At the ML-r²SCAN+rVV10 with HSE06 band edges level, ZnGeN2(100) covered by SnO2(100) shows a valence band discontinuity ΔE_v (positive if higher in SnO2) of -1.37 eV. According to ML-r²SCAN+rVV10 with HSE06 band edges, Cmme Pb2OClF(001) on I41/a CaMoO4(001) has a valence band discontinuity ΔE_v (positive if higher in Pb2OClF) of 1.31 eV. According to ML-r²SCAN+rVV10 with HSE06 band edges, Ba2GeO4(010) [Pnma] covered by FeAs2(001), lattice match 2 has a valence band discontinuity ΔE_v (positive if higher in FeAs2) of 3.06 eV. At the ML-r²SCAN+rVV10 with HSE06 band edges level, Li2CN2(101) covered by BiOF(001) shows a valence band discontinuity ΔE_v (positive if higher in BiOF) of -2.25 eV. At the ML-r²SCAN+rVV10 with HSE06 band edges level, AlInP2(001) [zincblende (100)] covered by PbF2(111) shows a valence band discontinuity ΔE_v (positive if higher in PbF2) of -2.78 eV. At the ML-r²SCAN+rVV10 with HSE06 band edges level, Pca21 HfO2(110) on Fd-3m ZnAl2S4(110) shows a valence band discontinuity ΔE_v (positive if higher in HfO2) of -1.51 eV. According to ML-r²SCAN+rVV10 with HSE06 band edges, ScAlN2(010) [wurtzite (10-10)] covered by cubic ZnS(100) has a valence band discontinuity ΔE_v (positive if higher in ZnS) of 0.19 eV. According to ML-r²SCAN+rVV10 with HSE06 band edges, P21/c XeF4(10-2) on Fd-3m Ag2MoO4(111) has a valence band discontinuity ΔE_v (positive if higher in XeF4) of -2.50 eV. At the ML-r²SCAN+rVV10 with HSE06 band edges level, Ba4Sb2O(001) covered by SrF2(111) shows a valence band discontinuity ΔE_v (positive if higher in SrF2) of -6.35 eV. According to ML-r²SCAN+rVV10 with HSE06 band edges, BaNb2O6(021) covered by ZnO(10-10) has a valence band discontinuity ΔE_v (positive if higher in ZnO) of 1.09 eV. According to ML-r²SCAN+rVV10 with HSE06 band edges, t-HfO2(001) covered by Hf2N2S(01-11) has a valence band discontinuity ΔE_v (positive if higher in Hf2N2S) of 3.22 eV. According to ML-r²SCAN+rVV10 with HSE06 band edges, AlAs(111)A covered by B(10-11) has a valence band discontinuity ΔE_v (positive if higher in B) of 0.79 eV. According to ML-r²SCAN+rVV10 with HSE06 band edges, monoclinic Ga2O3(100) covered by InGaP2(001) [zincblende (100)], lattice match 2 has a valence band discontinuity ΔE_v (positive if higher in InGaP2) of 3.21 eV. According to ML-r²SCAN+rVV10 with HSE06 band edges, Fm-3m Rb2PtCl6(111) on F-43m GaP(111)B, fit 2 has a valence band discontinuity ΔE_v (positive if higher in Rb2PtCl6) of -2.06 eV. At the ML-r²SCAN+rVV10 with HSE06 band edges level, BeSe(110) covered by ZnSnP2(110) shows a valence band discontinuity ΔE_v (positive if higher in ZnSnP2) of 0.78 eV. According to ML-r²SCAN+rVV10 with HSE06 band edges, BaS(100) covered by RuIn3(100) has a valence band discontinuity ΔE_v (positive if higher in RuIn3) of 2.13 eV. At the ML-r²SCAN+rVV10 with HSE06 band edges level, P-1 HfZrO4(001) [baddeleyite (001)] on R-3m BaGeF6(10-10) shows a valence band discontinuity ΔE_v (positive if higher in HfZrO4) of 3.19 eV. According to ML-r²SCAN+rVV10 with HSE06 band edges, BAs(111)B covered by Mg3P2(100) has a valence band discontinuity ΔE_v (positive if higher in Mg3P2) of -1.41 eV. At the ML-r²SCAN+rVV10 with HSE06 band edges level, R-3 CaSnO3(0001) on R-3c TeO3(0001) shows a valence band discontinuity ΔE_v (positive if higher in CaSnO3) of 0.91 eV. At the ML-r²SCAN+rVV10 with HSE06 band edges level, CuInSe2(110) covered by MgMoO4(110) shows a valence band discontinuity ΔE_v (positive if higher in MgMoO4) of -3.17 eV. According to ML-r²SCAN+rVV10 with HSE06 band edges, cubic ZrO2(111) covered by AlP(110) has a valence band discontinuity ΔE_v (positive if higher in AlP) of 2.51 eV. At the ML-r²SCAN+rVV10 with HSE06 band edges level, Ba2ZnN2(001) covered by LaGaO3(100) shows a valence band discontinuity ΔE_v (positive if higher in LaGaO3) of -3.85 eV. At the ML-r²SCAN+rVV10 with HSE06 band edges level, tetragonal BaTiO3(100) covered by LaCuOS(001) shows a valence band discontinuity ΔE_v (positive if higher in LaCuOS) of 2.05 eV. At the ML-r²SCAN+rVV10 with HSE06 band edges level, WSe2(0001) covered by ZnPdF6(01-12) shows a valence band discontinuity ΔE_v (positive if higher in ZnPdF6) of -3.32 eV. At the ML-r²SCAN+rVV10 with HSE06 band edges level, Fm-3m KBr(110) on Cmce Ta3I7(001) shows a valence band discontinuity ΔE_v (positive if higher in KBr) of -1.13 eV. According to ML-r²SCAN+rVV10 with HSE06 band edges, P(010) covered by Ba2PdF6(100) has a valence band discontinuity ΔE_v (positive if higher in Ba2PdF6) of -2.96 eV. At the ML-r²SCAN+rVV10 with HSE06 band edges level, La2Pd2O5(100) covered by GdTaO4(001), lattice match 2 (remark: 4f levels left out) shows a valence band discontinuity ΔE_v (positive if higher in GdTaO4) of -1.66 eV. According to ML-r²SCAN+rVV10 with HSE06 band edges, AlAs(110) covered by AgCl(100), lattice match 2 has a valence band discontinuity ΔE_v (positive if higher in AgCl) of -1.52 eV. At the ML-r²SCAN+rVV10 with HSE06 band edges level, t-ZrO2(101) covered by LiZnN(110) shows a valence band discontinuity ΔE_v (positive if higher in LiZnN) of 2.56 eV. At the ML-r²SCAN+rVV10 with HSE06 band edges level, MgGeP2(001) covered by cubic ZrO2(110) shows a valence band discontinuity ΔE_v (positive if higher in ZrO2) of -3.13 eV. According to ML-r²SCAN+rVV10 with HSE06 band edges, Ba2SnO4(001) covered by HoNiSb(100) (remark: 4f levels left out) has a valence band discontinuity ΔE_v (positive if higher in HoNiSb) of 3.55 eV. According to ML-r²SCAN+rVV10 with HSE06 band edges, P3121 AlPO4(10-10) on R-3c Al2O3(01-12) has a valence band discontinuity ΔE_v (positive if higher in AlPO4) of -2.21 eV.